{"formula": "Ca23PtN16", "sg": "P1, No. 1", "xc": "ML-r2SCANh", "estimated Eg [eV]": 1.30}
{"formula": "LiSr2BrO6", "sg": "Fm-3m", "xc": "ML-DFT (r2SCAN)", "estimated Eg [eV]": 1.77}
{"formula": "NiIn8Ga7Sb16", "sg": "Fmm2, No. 42", "xc": "ML-r2SCAN+rVV10", "estimated Eg [eV]": 0.00}
{"formula": "Ba2Ca2Sn3Ge3", "sg": "P4mm, No. 99", "xc": "ML-r2SCAN+rVV10", "estimated Eg [eV]": 0.00}